Learned estimates of DFT results for real and hypothetical materials:

Bi5Pd2Sn3Sb5O30 [C2] by ML-r²SCAN+rVV10 → bulk modulus B_0 141 GPa
Li2CdSnS4 [Pmn21], Zn on Sn's site by ML-r²SCAN with HSE06 band edges (remark: further charges may be stable) → (-/0) defect level above the top of the valence band 1.33 eV
RbLiPa2S5 [I4/mcm] by ML-HSE06 hybrid DFT → estimated bandgap 0.56 eV
La2S2O7 [No. 227], (110) face, from the bulk band edges by ML-HSE06 hybrid DFT → IP 5.91 eV